Estimates for ideal, clean interfaces

formula	theory	remark	interfacial work of separation [J/m2]
CrB-type TaB(010) on a CsCl-type NdZn(110) substrate	ML-predicted r²SCAN+rVV10	-	3.59
α-Al(110) on a cubic Cu3Au(100) substrate	ML-predicted r²SCAN+rVV10	-	2.96
TaN(10-10) (P-62m) on a tetragonal AlInP2(112) [zincblende (110)] substrate	ML-predicted r²SCAN+rVV10	this method failed a lab check: work of separation	2.12
hexagonal Hf(10-10) on an orthorhombic Nb2C(201) substrate	ML-predicted r²SCAN+rVV10	-	4.81
Fm-3m Cu(110) on Fd-3m Bi2Ru2O7(110)	ML-predicted r²SCAN+rVV10	-	2.19
WC-type MoP(10-10) on a hexagonal Nb3Te4(10-10) substrate	ML-predicted r²SCAN+rVV10	-	1.5
orthorhombic PbO(100) on a monoclinic ZrO2(110) substrate	ML-predicted r²SCAN+rVV10	-	0.71
Fm-3m YSb(100) on Fm-3m KCl(100)	ML-predicted r²SCAN+rVV10	this method failed a lab check: work of separation	0.54
hexagonal Be(10-11) on a tetragonal NbTe4(100) substrate	ML-predicted r²SCAN+rVV10	-	0.66
Pnnm In4Se3(010) on Pm-3m CsBr(110)	ML-predicted r²SCAN+rVV10	-	0.2
CuPd(110)/TiSi2(111) (C49 type)	ML-predicted r²SCAN+rVV10	this method has passed no lab check, and failed one on pairs that react	3.47
AlB2-type YSi2(10-11) on an orthorhombic Cr3C2(100) substrate	ML-predicted r²SCAN+rVV10	-	3.31
tetragonal TaO2(110) on a hexagonal YGa2(0001) substrate	ML-predicted r²SCAN+rVV10	-	2.83
orthorhombic Ir2Si(001) on an orthorhombic LaRh(010) substrate	ML-predicted r²SCAN+rVV10	-	3.24
monoclinic NiPS3(001) on a hexagonal K3Sb(0001) substrate	ML-predicted r²SCAN+rVV10	-	0.58
face-centered cubic Ag(100) on an orthorhombic Sr2PdO3(001) substrate	ML-predicted r²SCAN+rVV10	this method failed a lab check: work of separation	0.74
β-YSF(0001) on a rhombohedral NaHoS2(0001) substrate	ML-predicted r²SCAN+rVV10	-	1.11
hexagonal Hf2S(0001) on a cubic Laves phase HfMo2(100) substrate	ML-predicted r²SCAN+rVV10	-	4.16
tetragonal Pd4S(001) on an α-B6O(01-12) substrate	ML-predicted r²SCAN+rVV10	this method failed a lab check: work of separation	3.6
hexagonal Ni3N(11-21) on a hexagonal GaS(0001) substrate	ML-predicted r²SCAN+rVV10	this method failed a lab check: work of separation	0.89
P-3m1 SiTe2(01-11) on R-3 BaSnF6(10-10)	ML-predicted r²SCAN+rVV10	this method failed a lab check: work of separation	0.21
Zr(0001)/MnP-type PdSi(111)	ML-predicted r²SCAN+rVV10	this method has passed no lab check, and failed one on pairs that react	3.9
Cu3Au(111)/HfO2(001) (tetragonal zirconia type)	ML-predicted r²SCAN+rVV10	this method failed a lab check: a work of adhesion's change between two substrates	0.82
Pna21 ZnGeN2(010) on Pmc21 InGaN2(010) [wurtzite (10-10)]	ML-predicted r²SCAN+rVV10	-	2.11